compound & method & remark & result \\
\hline
yttrium arsenide deposited on zinc selenide (110) & ML-r2SCAN meta-GGA & - & interface energy -0.36 J/m² \\
amorphous Dy0.7Nd0.3O1.5 on Si & ML-r²SCAN with hybrid band edges & a learned potential made the glass; this method failed a lab check; 4f levels left out & electron barrier 1.55 eV \\
InxGa1−xP (x = 0.4375)/In0.5Al0.3125Ga0.1875P, pseudomorphic on GaAs(001) & ML-HSE06 + spin-orbit coupling & this method failed a lab check & electron barrier from the first layer into the second 0.06 eV \\
lithium chloride (100) on a ScAl3C3(10-10) substrate & ML-r²SCAN+rVV10 with HSE06 band edges & - & valence offset (film less substrate) -4.10 eV \\